Estimates for ideal, clean interfaces

Compound & Theory & Remark & Result \\
\hline
P63/mmc Zr(0001) on R-3c LaAlO3(0001) & ML-r2SCAN+rVV10 & this method failed a lab check: work of separation & work of interfacial separation 2.08 J m-2 \\
Au(111) on Ga-ended Ti2GaC(0001) (211 MAX structure) & ML-r2SCAN+rVV10 & this method has passed no lab check, and failed one on pairs that react & work of separation (WoS) 2.59 J m-2 \\
P63/mmc Mg(0001) on Fm-3m ScSe(100) & ML-r2SCAN+rVV10 & - & work of interfacial separation 0.76 J m-2 \\
P63/mmc Pt2B(0001) on I-42d CuInSe2(103) & ML-r2SCAN+rVV10 & this method failed a lab check: work of separation & work of interfacial separation 1.98 J m-2 \\
YbSi2 (11-20) on Hf2Si (211) & ML-r2SCAN+rVV10 & - & work of interfacial separation 2.66 J m-2 \\
Pm-3m SrHg(100) on I41md TaP(103) & ML-r2SCAN+rVV10 & - & work of interfacial separation 1.93 J m-2 \\
TaNi3 (001) on V (110) & ML-r2SCAN+rVV10 & - & work of interfacial separation 5.15 J m-2 \\
FeAl3Si2 (110) on RbSmSe2 (10-14) & ML-r2SCAN+rVV10 & this method failed a lab check: work of separation & work of interfacial separation 0.93 J m-2 \\
I4/mcm Ni2B(211) on P6222 NbSi2(0001) & ML-r2SCAN+rVV10 & - & work of interfacial separation 4.3 J m-2 \\
P4/mmm BaNb4O6(100) on Pm-3m NiAl(110) & ML-r2SCAN+rVV10 & - & work of interfacial separation 2.48 J m-2 \\
KNiF3 (100) on Mg2Sn (111) & ML-r2SCAN+rVV10 & - & work of interfacial separation 0.95 J m-2 \\
Ag (111) on BaZnF4 (110) & ML-r2SCAN+rVV10 & this method failed a lab check: work of separation & work of interfacial separation 0.4 J m-2 \\